Calculated results with some random noise added

crystal, case, functional, remark, -3/-4 thermodynamic level (from VBM) [eV]
polar orthorhombic HfO2, tantalum on the hafnium site, approximate HSE06, some electrons of Ta_Hf(-3) may be the host's own; some electrons of Ta_Hf(-4) may be the host's own, 5.8